Machine-learning estimates, not calculations

Crystal & Method & Remark & W$_{sep}$ [J m⁻²] \\
\hline
Pt$_2$Si (112) covered by ZrGe (110) & estimated r2SCAN+rVV10 & - & 3.05 \\
Pt (001)/WSi$_2$ (110) stack & estimated r2SCAN+rVV10 & this method has passed no lab check, and failed one on pairs that react & 4.81 \\